# Values estimated by a neural network for real and hypothetical materials

[ML-r2SCAN+U] Li4Fe9Sb3Cl3O16 [P1]: estimated energy gap = 1.80 eV